# Neural-network predictions for real and hypothetical materials

With ML-HSE06+SOC, we obtain for the InAs–Cd0.5Hg0.5Te heterointerface (substrate: InSb(110)) (remark: this method failed a lab check) a conduction-band offset (Hg0.5Cd0.5Te minus InAs) of 0.8 eV.